{"compound": "orthorhombic ordered In0.6Ga0.4(001) surface", "space_group": "P2_12_12, no. 18", "method": "ML-r2SCAN+rVV10", "specific surface energy [J m-2]": 0.59}
{"compound": "monoclinic Ho3Ir3Si(100) surface", "space_group": "C2/m, no. 12", "method": "ML-r²SCAN", "specific surface energy [J m-2]": 1.45}
{"compound": "tetragonal Ni6BP2(110) surface", "space_group": "I4/mmm, no. 139", "method": "ML-r²SCAN", "specific surface energy [J m-2]": 1.48}
{"compound": "triclinic In3AsSe6(010) surface", "space_group": "P-1, no. 2", "method": "ML-r2SCAN+rVV10", "specific surface energy [J m-2]": 0.26}
{"compound": "monoclinic Cr8Co2Cu(111) surface", "space_group": "C2/m, no. 12", "method": "ML-r²SCAN", "specific surface energy [J m-2]": 2.43}
{"compound": "tetragonal Be8GeSn7Sb16(105) surface", "space_group": "I-4, no. 82", "method": "ML-r²SCAN", "specific surface energy [J m-2]": 0.71}
{"compound": "hexagonal SrNb2O6(30-34) surface", "space_group": "P6_3/mcm, no. 193", "method": "ML-r²SCAN", "specific surface energy [J m-2]": 0.71}
{"compound": "rhombohedral Ba8Rh3O(11-20) surface", "space_group": "R-3m, no. 166", "method": "ML-r2SCAN+rVV10", "specific surface energy [J m-2]": 0.40}
{"compound": "cubic TiWBi2(110) surface", "space_group": "Fd-3m, no. 227", "method": "ML-r²SCAN", "specific surface energy [J m-2]": 0.36}
{"compound": "Sr2Hf7Ti4O24", "space_group": "P1", "system": "(010) surface", "method": "ML-r²SCAN", "specific surface energy [J m-2]": 1.24}
{"compound": "LaPtHg", "space_group": "Cmcm", "system": "(010) surface", "method": "ML-r²SCAN", "specific surface energy [J m-2]": 0.84}
{"compound": "monoclinic ReO3Cl(21-1) surface", "space_group": "P2_1/c, no. 14", "method": "ML-r2SCAN+rVV10", "specific surface energy [J m-2]": 0.15}
{"compound": "Sr2B12WC", "space_group": "Cmmm", "system": "(150) surface", "method": "ML-r²SCAN", "specific surface energy [J m-2]": 2.06}
{"compound": "LaRhAs", "space_group": "P63/mmc", "system": "(20-21) surface", "method": "ML-r²SCAN", "specific surface energy [J m-2]": 1.06}
{"compound": "hexagonal HfNbRh6(10-10) surface", "space_group": "P-6, no. 174", "method": "ML-r²SCAN", "specific surface energy [J m-2]": 2.50}
{"compound": "monoclinic Ti8V2Fe(001) surface", "space_group": "C2/m, no. 12", "method": "ML-r2SCAN+rVV10", "specific surface energy [J m-2]": 2.21}
{"compound": "rhombohedral BiOTe3(0001) surface", "space_group": "R-3, no. 148", "method": "ML-r2SCAN+rVV10", "specific surface energy [J m-2]": 0.15}
{"compound": "LaPtH3", "space_group": "C2/c", "system": "(11-2) surface", "method": "ML-r2SCAN+rVV10", "specific surface energy [J m-2]": 0.85}
{"compound": "rhombohedral Tl3SbS3(10-14) surface", "space_group": "R3m, no. 160", "method": "ML-r²SCAN", "specific surface energy [J m-2]": 0.19}
{"compound": "monoclinic LaNdSmYO6(11-2) surface", "space_group": "Pc, no. 7", "method": "ML-r2SCAN+rVV10", "specific surface energy [J m-2]": 1.35}
{"compound": "orthorhombic C4H16Cl6N2Ti(110) surface", "space_group": "Pnnm, no. 58", "method": "ML-r2SCAN+rVV10", "specific surface energy [J m-2]": 0.15}
{"compound": "tetragonal ZnMnGa4S8(110) surface", "space_group": "P-4, no. 81", "method": "ML-r²SCAN", "specific surface energy [J m-2]": 0.67}
{"compound": "orthorhombic KLa(CO3)2(110) surface", "space_group": "Pmc2_1, no. 26", "method": "ML-r2SCAN+rVV10", "specific surface energy [J m-2]": 0.70}
{"compound": "PtAs", "space_group": "Cmcm", "system": "(112) surface", "method": "ML-r²SCAN", "specific surface energy [J m-2]": 0.54}